crystal & symmetry & case & theory & remark & (0/1+) thermodynamic transition level above the valence band edge [eV] \\
\hline
Cd4SeS3 & R3m, #160 & yttrium atom occupying a cadmium lattice site (YCd) & ML-r2SCAN+rVV10 with HSE06 band edges & further charges may be stable & 1.67 \\